Q: What does ML-r²SCAN give for a largely disordered RuSr gate electrode on a-Al2O3 (remark: a learned potential made the glass; this method failed a lab check)?
A: The effective work function is 3.20 eV.

Q: What does ML-r²SCAN give for hexagonal YScFe3 (No. 193)?
A: The formation energy is 0.05 eV/atom.

Q: What does ML-r²SCAN+rVV10 give for a germanium telluride (100) (Fm-3m)/calcium telluride (100) (Fm-3m) stack (remark: this method failed a lab check)?
A: The work of separation is 0.51 J/m².

Q: What does ML-r²SCAN give for the In–Ti antisite pair in monoclinic InZr2TiN5 (No. 4) (charge: 0)?
A: The energy to exchange two nearby atoms is 0.34 eV.

Q: What does ML-r²SCAN give for the (001) surface of BaIr5Fe2 (Immm)?
A: The surface energy is 1.17 J/m2.

Task: estimate the ML-r²SCAN result for monoclinic K3SiPd3N6 (No. 9).
Answer: bulk modulus 54 GPa

Task: estimate the ML-r²SCAN result for a solid solution of rhodium in aluminum at a temperature of 600 K.
Answer: free energy of segregation to grain boundaries -0.51 eV

Q: What does ML-r²SCAN give for a (113)-oriented surface of orthorhombic VNb (No. 65)?
A: The work function is 4.04 eV.

Task: estimate the ML-r²SCAN result for a (14-50)-oriented surface of rhombohedral Be2SnO4 (No. 148).
Answer: surface energy 1.22 J/m2

Task: estimate the ML-r²SCAN, quasi-harmonic to first order result for rhombohedral CaLaMgTaO6 (No. 146).
Answer: mean linear thermal expansion at 300 K by r2SCAN 9.3 10⁻⁶/K

Task: estimate the ML-r²SCAN result for tetragonal TbNiIrAs2 (No. 129).
Answer: phonon-limited resistivity at 300 K 39.8 μΩ cm

Q: What does ML-r²SCAN with HSE06's shift give for Al35.8Sr6.8La2.7O35N19.7 glass (remark: a learned potential made the glass; this method failed a lab check)?
A: The estimated Tauc gap is 4.33 eV.

Q: What does ML-r²SCAN give for hexagonal LuHfTaO3 (No. 174)?
A: The bulk modulus is 210 GPa.

Task: estimate the ML-r²SCAN result for LiYbO2 (I41/amd).
Answer: hole mass 2.49 m_e

Q: What does ML-DD-RSH-CAM give for a missing sulfur atom (V_S) in cubic AgGa5S8 (No. 216) (remark: further charges may be stable)?
A: The transition level above valence band (+1/0) is 1.30 eV.

Q: What does ML-PBEsol give for the (102) surface of Sc6Ta2Ge (Amm2)?
A: The surface energy is 1.55 J/m2.